Surrogate-model predictions

MgO (space group Fm-3m), first-neighbour pair formed by an extra H atom between lattice sites and an extra H atom between lattice sites by ML-predicted HSE06 (remark: shallow levels aren't counted) -> +2/0 level below the conduction band minimum 2.77 eV
3C-SiC (space group F-43m), F_C-Cu_i complex by ML-HSE06 (remark: shallow levels aren't counted) -> energy of the +1/0 transition below the conduction band bottom 0.45 eV
β-Si3N4, first-neighbour pair formed by C at a site normally held by N and Mn at a site normally held by Si by ML-estimated HSE06 (remark: shallow levels aren't counted) -> transition level below conduction band (-2/-3) 1.46 eV
orthorhombic Si2N2O, As_N-Nb_Si complex by ML-estimated HSE06 (remark: shallow levels aren't counted) -> transition level below conduction band (+1/0) 3.38 eV